Surrogate-model predictions

crystal; symmetry; case; functional; remark; result
HfZrO4; Pc; Zn incorporated on the Hf sublattice paired with S incorporated on the O sublattice (Zn_Hf–S_O), an ordered alloy; ML-HSE; shallow levels aren't counted; transition level above valence band (-2/-4) 5.51 eV
zinc blende SiGe; -; interstitial H atom paired with In incorporated on the Si sublattice (H_i–In_Si), an ordered alloy; surrogate HSE; -; binding energy (positive if they attract) (between neutral defects) 1.46 eV
theta-Al2O3; -; Na incorporated on the Al sublattice paired with Li incorporated on the Al sublattice (Na_Al–Li_Al); surrogate HSE; shallow levels aren't counted; transition level below conduction band (-3/-4) 3.47 eV
BeO; P63mc; I migration by the interstitial mechanism, wurtzite, charge +1; ML-estimated r²SCAN; -; migration barrier 1.97 eV
GaP; F-43m; Mo migration by the interstitial mechanism, zinc-blende, charge +2; surrogate HSE; -; migration barrier 1.39 eV
InP; -; diffusion of interstitial Pt, neutral; estimated HSE; -; migration barrier 0.74 eV
tetragonal SnO; -; diffusion of interstitial Si, -2 charge state; estimated HSE; -; migration barrier 0.85 eV
4H-SiC; P6_3mc; Lu incorporated on the Si sublattice paired with Al incorporated on the Si sublattice (Lu_Si–Al_Si); surrogate HSE; shallow levels aren't counted; transition level below conduction band (0/-1) 2.61 eV
GaAs; -; Ga-vacancy-assisted migration of Ga-site Mn, +1 charge state; surrogate HSE; -; migration barrier 2.18 eV
h-boron nitride; P63/mmc; pair made of antisite boron on the nitrogen sublattice and zinc on the boron site; surrogate HSE; -; binding energy (positive if they attract) (B_N(0) + Zn_B(0) → B_N–Zn_B(0)) 2.22 eV
anatase TiO2; I4_1/amd; Te incorporated on the O sublattice paired with Sc incorporated on the Ti sublattice (Te_O–Sc_Ti); ML-estimated HSE; -; binding energy (positive if they attract) (Sc_Ti(-1) + Te_O(+4) → Sc_Ti–Te_O(+3)) 0.73 eV
diamond-cubic Ge; Fd-3m; Al on Ge's site next to interstitial Na; ML-HSE; -; binding energy (positive if they attract) (Fermi level at the valence band's top) 0.38 eV
cubic Y2O3; -; interstitial N atom paired with N incorporated on the O sublattice (N_i–N_O); ML-estimated HSE; -; binding energy (positive if they attract) (N_O(0) + N_i(+2) → N_O–N_i(+2)) 2.15 eV
CaF2; Fm-3m; Zr migration by the interstitial mechanism, fluorite-type, charge +4; estimated r²SCAN; -; migration barrier 2.91 eV
CdTe; -; interstitial K atom paired with P incorporated on the Te sublattice (K_i–P_Te); ML-HSE; -; binding energy (positive if they attract) (P_Te(-1) + K_i(+1) → P_Te–K_i(0)) 0.49 eV
GaN; -; Ga vacancy paired with In incorporated on the Ga sublattice (V_Ga–In_Ga); surrogate HSE; -; binding energy (positive if they attract) (Fermi level at the valence band's top) 0.08 eV
alpha-quartz SiO2; P3_221; interstitial Cr atom paired with an interstitial C atom (Cr_i–C_i); estimated HSE; -; binding energy (positive if they attract) (Fermi level at mid-gap) 2.21 eV
cubic diamond (C); -; interstitial H atom paired with Ti at a substitutional site (H_i–Ti_C); ML-HSE; -; binding energy (positive if they attract) (Fermi level at the conduction band's bottom) 0.51 eV
AlN; -; interstitial H atom paired with Re incorporated on the Al sublattice (H_i–Re_Al); ML-HSE; -; binding energy (positive if they attract) (Re_Al(+1) + H_i(+1) → Re_Al–H_i(+2)) -0.12 eV
wurtzite ZnO; P63mc; Nb on Zn's site next to a vacancy of Zn; ML-HSE; -; binding energy (positive if they attract) (Nb_Zn(+2) + v_Zn(-2) → Nb_Zn–v_Zn(0)) 2.36 eV
monoclinic HfO2; P2_1/c; interstitial Fe atom paired with Ti incorporated on the Hf sublattice (Fe_i–Ti_Hf); ML-estimated HSE; shallow levels aren't counted; transition level above valence band (0/-1) 4 eV
molybdenite (MoS2); P6_3/mmc; interstitial Fe atom paired with Si incorporated on the Mo sublattice (Fe_i–Si_Mo); ML-HSE; -; binding energy (positive if they attract) (Si_Mo(-1) + Fe_i(+1) → Si_Mo–Fe_i(0)) 1.93 eV
cubic BAs; F-43m; B vacancy paired with Se incorporated on the As sublattice (V_B–Se_As); ML-estimated HSE; -; binding energy (positive if they attract) (Se_As(+1) + v_B(-2) → Se_As–v_B(-1)) 2.13 eV
CuAu-I ordered InGaAs2; P-4m2; In vacancy paired with Na incorporated on the In sublattice (V_In–Na_In), an ordered alloy; ML-HSE; -; binding energy (positive if they attract) (Na_In(-1) + v_In(0) → Na_In–v_In(-1)) 0.91 eV
sinoite (Si2N2O); -; O antisite on the Si site paired with La incorporated on the Si sublattice (O_Si–La_Si); ML-estimated HSE; -; binding energy (positive if they attract) (between neutral defects) 2.48 eV
α-quartz GeO2; -; interstitial H atom paired with Fe incorporated on the Ge sublattice (H_i–Fe_Ge); ML-HSE; -; binding energy (positive if they attract) (Fe_Ge(+1) + H_i(+1) → Fe_Ge–H_i(+2)) -0.51 eV
zinc-blende ZnS; F-43m; interstitial Fe next to interstitial N; estimated HSE; shallow levels aren't counted; transition level below conduction band (+2/+1) 3.15 eV
diamond cubic Si; Fd-3m; interstitial Cu next to interstitial H; ML-estimated HSE; -; binding energy (positive if they attract) (Fermi level at the valence band's top) -0.21 eV
β-Ga2O3; C2/m; interstitial Li atom paired with Sn incorporated on the Ga sublattice (Li_i–Sn_Ga); surrogate HSE; -; binding energy (positive if they attract) (Sn_Ga(+1) + Li_i(+1) + 2 e⁻ → Sn_Ga–Li_i(0)) -0.27 eV
ZnSe; -; Zn vacancy paired with Hf incorporated on the Zn sublattice (V_Zn–Hf_Zn); surrogate HSE; -; binding energy (positive if they attract) (Hf_Zn(+2) + v_Zn(-1) → Hf_Zn–v_Zn(+1)) 1.06 eV
TiN; -; diffusion of interstitial He; estimated r²SCAN; -; migration barrier 0.66 eV
ceria (CeO2); -; Ni incorporated on the Ce sublattice paired with C incorporated on the O sublattice (Ni_Ce–C_O); ML-HSE; shallow levels aren't counted; transition level above valence band (+4/+2) 1.97 eV